ML estimates (not calculations)

CaNa4N5 [C2/m] by ML-r2SCAN => room-temperature resistivity 53 uOhm cm